Learned estimates of DFT results for known or invented materials (not calculations)

ML-r2SCAN+rVV10 predicts that Al₃Sc(111) bonded to Sr-terminated SrHfO₃(101) (remark: this method failed a lab check) has a work of interfacial separation per unit area of 1.14 J m-2.
ML-r2SCAN+rVV10 predicts that CuZn(110) on Mo2N(100) (anti-anatase structure) (remark: this method failed a lab check) has a work of interfacial separation per unit area of 2.80 J m-2.
ML-r2SCAN+rVV10 gives Ag(001) bonded to WB(110) (remark: this method failed a lab check) a work of interfacial separation per unit area of 2.23 J m-2.
ML-r2SCAN+rVV10 gives CuZn(110) bonded to α-silicon nitride-structured Si₃N₄(0001) (remark: this method failed a lab check) a work of interfacial separation per unit area of 1.62 J m-2.
ML-r2SCAN+rVV10 gives Hf(0001) bonded to MgO(001) (remark: this method failed a lab check) a work of interfacial separation per unit area of 1.05 J m-2.
ML-r2SCAN+rVV10 predicts that Ir(111) bonded to MoO₂(100) (remark: this method failed a lab check) has a work of interfacial separation per unit area of 1.89 J m-2.
ML-r2SCAN+rVV10 gives Au(111) bonded to Y₂O₃(110) (remark: this method failed a lab check) a work of interfacial separation per unit area of 0.98 J m-2.
ML-r2SCAN+rVV10 predicts that Ba(110) bonded to Ni₂B(101) (remark: this method failed a lab check) has a work of interfacial separation per unit area of 2.38 J m-2.
ML-r2SCAN+rVV10 predicts that Hf(0001) on LaGaO3(100) (orthorhombic perovskite structure) (remark: this method failed a lab check) has a work of interfacial separation per unit area of 3.12 J m-2.
ML-r2SCAN+rVV10 predicts that Bi(0001) bonded to Pt₂Si(101) (remark: this method failed a lab check) has a work of interfacial separation per unit area of 1.23 J m-2.
ML-r2SCAN+rVV10 gives Sb(0001) bonded to Zr-terminated SrZrO₃(010) (remark: this method failed a lab check) a work of interfacial separation per unit area of 0.41 J m-2.
ML-r2SCAN+rVV10 predicts that Hf(0001) bonded to AlF₃(112̄0) (remark: this method failed a lab check) has a work of interfacial separation per unit area of 1.18 J m-2.
ML-r2SCAN+rVV10 gives W(110) bonded to N-terminated tungsten carbide-structured TaN(0001) (remark: this method failed a lab check) a work of interfacial separation per unit area of 5.82 J m-2.
ML-r2SCAN+rVV10 gives Pt(111) bonded to TiAl-terminated Ti₃AlC(111) (remark: this method failed a lab check) a work of interfacial separation per unit area of 6.01 J m-2.
ML-r2SCAN+rVV10 predicts that La(111) bonded to N-terminated tungsten carbide-structured TaN(101̄2) (remark: this method failed a lab check) has a work of interfacial separation per unit area of 3.04 J m-2.
ML-r2SCAN+rVV10 gives Sn(100) on MgTiO3(10−14) (ilmenite structure) (remark: this method failed a lab check) a work of interfacial separation per unit area of 0.50 J m-2.